# Properties predicted by machine learning

When oxygen diffusion via vacancies in lithium hypomanganate (space group Pmn21, No. 31) (ion charge: -2, path: the easiest) is calculated with ML-r²SCAN on a learned potential's paths, the activation energy for migration is 0.96 eV.
When oxygen diffusion via vacancies in downeyite (selenium(IV) oxide) (ion charge: 1, path: the easiest) is calculated with ML-r²SCAN on a learned potential's paths, the activation energy for migration is 0.47 eV.
We ran ML-HSE06 on a learned potential's paths on strontium diffusion via vacancies in MgNpO6Sr2 (space group P21/c, No. 14) (ion charge: 2, path: the easiest) and found that its activation energy for migration is 2.69 eV.
We ran ML-r²SCAN on a learned potential's paths on oxygen diffusion via vacancies in C8H4O8Pb2 (space group P-1, No. 2) (ion charge: -2, path: the easiest) and found that its activation energy for migration is 0.74 eV.
When barium diffusion via vacancies in Ba2Ge2O7Pd (space group P-421m, No. 113) (ion charge: 2, path: the easiest) is calculated with ML-HSE06 on a learned potential's paths, the activation energy for migration is 1.10 eV.
When palladium diffusion via vacancies in Pd12PtZr3 (space group P4/mmm, No. 123) (path: the easiest) is calculated with ML-r²SCAN on a learned potential's paths, the activation energy for migration is 1.09 eV.
When S_i migration in ordered GeSe0.5S0.5 (space group Pm, No. 6) (path: the easiest) is calculated with ML-HSE06 on a learned potential's paths, the activation energy for migration is 0.47 eV.
We ran ML-r²SCAN on a learned potential's paths on gold diffusion via vacancies in AuPt3Sb8 (space group R-3, No. 148) (path: the easiest) and found that its activation energy for migration is 2.73 eV.
We ran ML-HSE06 on a learned potential's paths on I_i migration in tin diiodide (space group Pnma, No. 62) (ion charge: -1, path: the easiest) and found that its activation energy for migration is 0.16 eV.
We ran ML-HSE06 on a learned potential's paths on magnesium diffusion via vacancies in dimagnesium silicate (space group Cmmm, No. 65) (ion charge: -1, path: the easiest) and found that its activation energy for migration is 0.68 eV.
We ran ML-HSE06 on a learned potential's paths on Y migration by the vacancy mechanism in YScO3 (space group Pnma) (charge: 3, path: the easiest) and found that its activation energy for migration is 3.28 eV.
We ran ML-r²SCAN on a learned potential's paths on Be migration by the vacancy mechanism in BeS (space group F-43m) (charge: 2, path: the easiest) and found that its activation energy for migration is 1.70 eV.
When Ca_i migration in ordered Sr0.375Ca2.625GeO (space group C2/c, No. 15) (ion charge: 2, path: the easiest) is calculated with ML-r²SCAN+rVV10 on a learned potential's paths, the activation energy for migration is 0.47 eV.
We ran ML-r²SCAN on a learned potential's paths on Zn migration by the interstitial mechanism in Ni8Rh2Zn (space group C2/m) (path: the easiest) and found that its activation energy for migration is 0.49 eV.
We ran ML-r²SCAN+rVV10 on a learned potential's paths on potassium diffusion via vacancies in AuCuK2S4 (space group Amm2, No. 38) (ion charge: 2, path: the easiest) and found that its activation energy for migration is 0.50 eV.
We ran ML-r²SCAN on a learned potential's paths on O migration by the vacancy mechanism in LaYMgO4 (space group Pbcm) (charge: -2, path: the easiest) and found that its activation energy for migration is 0.51 eV.
When Ni migration by the vacancy mechanism in NiAl2O4 (space group Fd-3m) (charge: 2, path: the easiest) is calculated with ML-r²SCAN on a learned potential's paths, the activation energy for migration is 0.92 eV.
When vanadium diffusion via vacancies in Ga2S7V4 (space group R3m, No. 160) (ion charge: 2, path: the easiest) is calculated with ML-r²SCAN on a learned potential's paths, the activation energy for migration is 1.56 eV.
We ran ML-HSE06 on a learned potential's paths on gold diffusion via vacancies in AuO6SbZn2 (space group Cccm, No. 66) (ion charge: 3, path: the easiest) and found that its activation energy for migration is 1.92 eV.
We ran ML-r²SCAN on a learned potential's paths on Ca_i migration in CaFe4O7 (space group C2/c, No. 15) (ion charge: 2, path: the easiest) and found that its activation energy for migration is 0.70 eV.
When Ir migration by the vacancy mechanism in Ca3IrGe3 (space group Cmcm) (path: the easiest) is calculated with ML-r²SCAN on a learned potential's paths, the activation energy for migration is 2.07 eV.
We ran ML-r²SCAN+rVV10 on a learned potential's paths on strontium diffusion via vacancies in Ga2SnSr8 (space group C2/m, No. 12) (path: the easiest) and found that its activation energy for migration is 0.40 eV.
We ran ML-HSE06 on a learned potential's paths on Zn migration by the vacancy mechanism in Zn3MoN4 (space group Pmn21) (charge: 2, path: the easiest) and found that its activation energy for migration is 1.22 eV.
When Ca migration by the vacancy mechanism in CaSc2O4 (space group Pnma) (charge: 2, path: the easiest) is calculated with ML-HSE06 on a learned potential's paths, the activation energy for migration is 0.78 eV.